Surrogate-model predictions

According to ML-predicted r²SCAN+rVV10, R3̄m Bi₄Se₃(0001) on top of P6₃mc MoN(101̄1) has a work of separation of 1.54 J/m². According to ML-predicted r²SCAN+rVV10, P6/mmm TaB₂(101̄1) on top of Im3̄m Ir₃Ge₇(110) has a work of separation of 2.39 J/m². At the ML-predicted r²SCAN+rVV10 level, Fm3̄m HfN(100) on top of Pnma BaCl₂(100) (remark: this method failed a lab check: work of separation) shows a work of separation of 0.7 J/m². At the ML-predicted r²SCAN+rVV10 level, P63/mmc Zn(0001) on Pm-3m BaSnO3(110) (remark: this method failed a lab check: work of separation) shows a work of separation of 1.08 J/m². According to ML-predicted r²SCAN+rVV10, R3̄m Bi(011̄2) on top of Pm3̄m NbO(100) has a work of separation of 2.26 J/m². At the ML-predicted r²SCAN+rVV10 level, Pmc21 ScAlN2(100) [wurtzite (11-20)] on Pnma TlAgTe(001) shows a work of separation of 0.79 J/m². According to ML-predicted r²SCAN+rVV10, P3̄1c Ti₃O(0001) on top of Fm3̄m Yb(100) has a work of separation of 2.36 J/m². At the ML-predicted r²SCAN+rVV10 level, P4/mmm BaNb7O9(001) on I4/mmm Ba2ZnN2(001) (remark: this method failed a lab check: work of separation) shows a work of separation of 2.74 J/m². At the ML-predicted r²SCAN+rVV10 level, I4/mmm In(101) on Fm-3m PaAs(100) shows a work of separation of 1.24 J/m². According to ML-predicted r²SCAN+rVV10, Fd3̄m ZrMo₂(111) on top of Fd3̄m Si(100) (remark: this method failed a lab check: work of separation) has a work of separation of 4.37 J/m². At the ML-predicted r²SCAN+rVV10 level, I4/mcm Ni₂B(101) on top of C2/m MgV₂O₆(001) (remark: this method failed a lab check: work of separation) shows a work of separation of 1.4 J/m². According to ML-predicted r²SCAN+rVV10, I4̄2d ZnCN₂(100) on top of R3̄m RbHoO₂(0001) has a work of separation of 0.54 J/m². At the ML-predicted r²SCAN+rVV10 level, Pnma PtSi(100) on top of I4/mmm Ba₂PbO₄(112) (remark: this method failed a lab check: work of separation) shows a work of separation of 3.15 J/m². At the ML-predicted r²SCAN+rVV10 level, Cmc2₁ Ag₂GeS₃(100) on top of I4̄2d CuAlS₂(101) shows a work of separation of 0.43 J/m². At the ML-predicted r²SCAN+rVV10 level, R3m BaTiO₃(112̄0) on top of P4₃2₁2 Cu₂S(101) shows a work of separation of 0.66 J/m². At the ML-predicted r²SCAN+rVV10 level, Pm3̄m HoRh(110) on top of P4/mmm FePt(101) shows a work of separation of 3.33 J/m². At the ML-predicted r²SCAN+rVV10 level, Cmcm YGe₃(010) on top of P4/nmm ZrSiSe(001) shows a work of separation of 1.4 J/m². According to ML-predicted r²SCAN+rVV10, R32 Ni₃S₂(101̄1) on top of I4/mcm AgAuF₄(100) (remark: this method failed a lab check: work of separation) has a work of separation of 0.73 J/m². At the ML-predicted r²SCAN+rVV10 level, P6̄m2 MoP(101̄0) on top of P2₁3 RhSi(100) shows a work of separation of 2.51 J/m². At the ML-predicted r²SCAN+rVV10 level, Sr(001) on Ti-ended Ti5Si3(10−11) (Mn5Si3 structure) (remark: this method has passed no lab check, and failed one on pairs that react) shows a work of separation of 1.68 J/m². At the ML-predicted r²SCAN+rVV10 level, Fm3̄m TbN(100) on top of F4̄3m BAs(100) shows a work of separation of 2.5 J/m². According to ML-predicted r²SCAN+rVV10, Pm3̄m BaMoO₃(110) on top of I4₁/amd YSi₂(103) has a work of separation of 1.15 J/m². At the ML-predicted r²SCAN+rVV10 level, P6/mmm ThNi₂(101̄0) on top of R3̄m HgIn(101̄4) shows a work of separation of 3.22 J/m². According to ML-predicted r²SCAN+rVV10, P4/nmm SmSF(001) on top of P4̄2m AgIn₅Se₈(001) has a work of separation of 0.29 J/m².